Compound; Symmetry; Method; Reflectivity at 633 nm [%]
Pd9InSb2; P4/mmm; ML-r2SCAN; 66.9
Ir2GeGa; P21/c; ML-r2SCAN; 47.2
Sr2Ca15Y3Tm10As30; C2/m; ML-r2SCAN; 34.3
Fe4Ir3Ga; R-3m; ML-r2SCAN; 56.6
Hf6AlP2; P-62m; ML-r2SCAN; 61.8
La3Ga2O7; I213; ML-r2SCAN; 9.9
Ba2ScAu4Ga3; P-4m2; ML-r2SCAN; 60.2
MnRuRhB2; I-4m2; ML-r2SCAN; 55.1